Surrogate-model predictions

compound; space group; case; method; remark; result
monoclinic HfO2; P21/c; substitutional Be on the Hf sublattice next to Br substituting for O; estimated HSE06; shallow levels aren't counted; energy of the +3/+1 transition below the conduction band bottom 4.79 eV
m-ZrO2; -; fluorine interstitial paired with interstitial lithium; ML-predicted HSE06; shallow levels aren't counted; transition level below conduction band (+1/0) 4.13 eV